Surrogate-model predictions

α-Al2O3 (space group R-3c), complex of a silicon atom occupying an aluminum site and strontium in place of one aluminum atom by surrogate HSE06 → binding energy of the +1 complex 0.4 eV
hexagonal BN, As on B's site next to interstitial H by surrogate HSE06 → pair binding energy at total charge +1 2.99 eV
wurtzite GaN, one C atom in place of a host Ga atom next to one Ta atom in place of a host Ga atom by surrogate HSE06 → binding energy (positive if they attract) (C_Ga(+1) + Ta_Ga(0) + e⁻ → C_Ga–Ta_Ga(0)) 1.12 eV
HfO2 (space group Pca21), P_Hf substitutional defect next to Mg on the Hf sublattice by ML-HSE06 → binding energy at E_F = mid-gap 0.76 eV
4H-SiC (space group P63mc), Al at a Si site beside an Al atom occupying a Si site by ML-predicted HSE06 → pair binding energy (Al_Si(0) + Al_Si(0) → Al_Si–Al_Si(0)) 0.23 eV
α-quartz SiO2, interstitial Cu next to interstitial Cu by ML-predicted HSE06 → binding energy of the 0 complex 2.58 eV
diamond cubic Si (space group Fd-3m), first-neighbour pair formed by F at an interstitial site and one Ni atom in an interstitial position by ML-estimated HSE06 → charge-neutral pair binding energy 0.21 eV
w-AlN, Sn on the Al site paired with an extra, interstitial Ni atom by ML-predicted HSE06 → binding energy (positive if they attract) (Sn_Al(-1) + Ni_i(0) → Sn_Al–Ni_i(-1)) 0.73 eV
monoclinic ZrO2, Cl on O's site next to interstitial N by ML-HSE06 → charge-conserving binding energy for Cl_O(+1) + N_i(-2) → Cl_O–N_i(-1) 0.72 eV
wurtzite ZnO, nearest-neighbour configuration of Ta at a site normally held by Zn and the O vacancy by estimated HSE06 → fixed-charge binding energy (q = +3) -0.06 eV